Input parameters for PrI3O9: ML-estimated E_g = 5.4 electronvolts
Yb2Si3 has an ML-estimated nanoindentation hardness of 21.4 GPa at room temperature.
Update: MnSe6O13 ML-estimated static dielectric constant ε_s is 11.1.
yeah Zn0.54Mn2.46O4 has an ML-estimated band gap of 1.77 electronvolts
In the case of Na2ZnP4O12, the room-temperature ML-estimated linear thermal expansivity is 18 ppm/K.
The ML-estimated bandgap of CuInSe1.85Te0.15 (room temperature) is 0.94 electronvolts.
Property summary for P21/c MgFeSbSe5: ML-estimated mean atomic volume, 26.6 Å³.
In addition, the ML-estimated melting point of RbS4 is 590 K.